Estimated by a model fitted to DFT

Task: estimate the surrogate r2SCAN result for Zr migration by the interstitial mechanism in TiO2 in P42/mnm (rutile, charge +2).
Answer: migration barrier 1.6 eV

Q: What does ML-predicted r2SCAN give for vacancy-mediated W diffusion on the Zn sublattice in ZnTe (-2 charge state)?
A: The migration barrier is 1.72 eV.

Q: What does estimated HSE06 give for Co diffusing interstitially in 4H-SiC (-1 charge state)?
A: The migration barrier is 1.88 eV.

Q: What does ML-predicted r2SCAN give for Zr diffusing interstitially in GaN (+3 charge state)?
A: The migration barrier is 1.65 eV.

Q: What does surrogate r2SCAN give for Al diffusing interstitially in zircon-type ZrSiO₄ (+1 charge state)?
A: The migration barrier is 1.27 eV.

Q: What does ML-HSE06 give for Cd diffusing interstitially in orthorhombic YF₃ (neutral)?
A: The migration barrier is 0.9 eV.

Task: estimate the ML-HSE06 result for Ge diffusing interstitially in θ-Al₂O₃ (+2 charge state).
Answer: migration barrier 0.86 eV

Task: estimate the ML-estimated r2SCAN result for S diffusing interstitially in garnet Y₃Al₅O₁₂ (+2 charge state).
Answer: migration barrier 1.23 eV